Surrogate-model predictions

According to estimated r2SCAN+rVV10, a NdCd(111)/HfRu(100) junction has a W_sep of 3.51 J m⁻².